| compound | space group | case | theory | remark | result |
|---|---|---|---|---|---|
| Re(0001) [P6$_{3}$/mmc]/Fe(110) [Im$\bar{3}$m] interface | - | - | ML-r²SCAN+rVV10 | this method failed a lab check | work of separation W$_{sep}$ 5.76 J/m^2 |
| Ti$_{4}$N$_{3}$(10$\bar{1}$1) slab | R3m, no. 160 | - | ML-RPBE | - | RPBE ΔE$_{ads}$(*H) -1.20 eV |
| glassy tantalum-tungsten-boron (67 at.% Ta, 10 at.% W and 23 at.% B) | - | - | ML-DFT-r2SCAN | a learned potential made the glass; the modulus is about 15% above a fully relaxed glass's | modulus of elasticity in tension 211 GPa |
| ZrSi/amorphous ZrO$_{2}$ interface | - | - | ML-DFT-r2SCAN | a learned potential made the glass; this method failed a lab check | effective workfunction Φ$_{eff}$ 3.76 eV |
| Rb$_{2}$GeSbOS$_{3}$I | Pc, no. 7 | - | ML-r²SCAN+rVV10 | - | bulk elastic modulus 17.2 GPa |
| ordered In$_{0.75}$Al$_{0.25}$Sb | P$\bar{4}$3m, no. 215 | interstitial hydrogen | an ML model of the study of a defect (r²SCAN+rVV10, against HSE06's band edges) | further charges may be stable | defect formation energy for a midgap Fermi level, minimized over the allowed atomic chemical potentials 1.87 eV |
| Zr$_{5}$Si$_{3}$/3C-SiC(110) Schottky contact | - | - | ML-DFT-r2SCAN | - | energy per unit interface area 2.10 J/m^2 |
| LiAl(TiAs$_{2}$)$_{2}$ | Pbcn, no. 60 | - | ML-DFT-r2SCAN | without LO-TO splitting | highest-frequency Γ mode without LO–TO splitting 383 1/cm |